| formula | symmetry | system | theory | remark | result |
|---|---|---|---|---|---|
| FePd$_{3}$S$_{4}$ | I4/mmm, no. 139 | - | ML-r2SCAN meta-GGA | - | bulk modulus B 109 GPa |
| CrPt$_{6}$Sn(113) surface | P4/mmm, no. 123 | - | ML-r2SCAN meta-GGA | - | electron work function 5.03 eV |
| amorphous magnesium hafnium oxynitride (Mg$_{0.58}$Hf$_{0.42}$O$_{1.123}$N$_{0.198}$) | - | - | ML-r²SCAN with HSE06's shift | a learned potential made the glass; this method failed a lab check | predicted optical band gap (Tauc) 4.28 eV |
| amorphous Te$_{0.95}$Ta$_{0.05}$ | - | - | ML-r²SCAN+rVV10 | a learned potential made the glass | energy of formation 0.08 eV/atom |
| BiKS$_{2}$ | P-1, no. 2 | - | ML-r²SCAN+rVV10 | without LO-TO splitting | maximum zone-center phonon frequency (no LO-TO splitting) 292 cm-1 |
| NbPt$_{3}$ | Fm-3m, no. 225 | one niobium and one platinum atom with their lattice sites swapped, charge: 0 | ML-r2SCAN meta-GGA | - | site-exchange energy for two neighboring atoms 1.57 eV |
| Al0.8125Ga0.1875As/Al0.9375Ga0.0625As0.8125P0.1875 on GaAs(001) | - | - | ML-HSE06+SOC | this method failed a lab check | valence band discontinuity ΔE$_{v}$ (positive if higher in the first layer) 0.15 eV |
| In0.4375Ga0.5625Sb/In0.3125Al0.6875As0.3125Sb0.6875 on InP(001) | - | - | ML-HSE06+SOC | this method failed a lab check | conduction band discontinuity ΔE$_{c}$ (positive if higher in the second layer) 0.31 eV |
| ordered Hf$_{0.25}$Ti$_{0.75}$O$_{2}$ | P-1, no. 2 | S at the O position, defect formation energy minimized over growth conditions | ML-r²SCAN with HSE06 band edges | further charges may be stable | midgap formation energy 1.83 eV |
| Sn-doped Mo at 700 K | - | - | ML-r2SCAN meta-GGA | - | free energy of grain boundary segregation -0.91 eV |
| As$_{2}$LaNi | R-3c, no. 167 | - | ML-r²SCAN+rVV10 | - | rigidity modulus 48.3 GPa |
| HfSiS/1L-antimonene | - | - | ML-r²SCAN+rVV10 with HSE06 band edges | this method failed a lab check | φ$_{Bn}$ 1.22 eV |
| Sc2Hf4C7 | I4/mmm | - | ML-r2SCAN meta-GGA | - | unscreened plasma frequency 4.03 eV |
| B$_{2}$MgO$_{8}$Si$_{2}$(120) surface | Cmce, no. 64 | - | ML-r2SCAN meta-GGA | - | VBM depth below vacuum 7.25 eV |
| Ag$_{8}$Pd$_{3}$Rh$_{8}$W$_{3}$(110) surface | Pmn2$_{1}$, no. 31 | - | ML-r2SCAN meta-GGA | - | electron work function 4.53 eV |
| thallium chloride (110)/yttrium scandate (100) junction | - | - | ML-r²SCAN+rVV10 with HSE06 band edges | - | valence band discontinuity ΔE$_{v}$ (positive if higher in the film) 0.67 eV |